orthorhombic F5 In1 Te1 (Pbcm, No. 57), (010) surface by ML-r²SCAN+rVV10 => E_vac − E_VBM 6.84 eV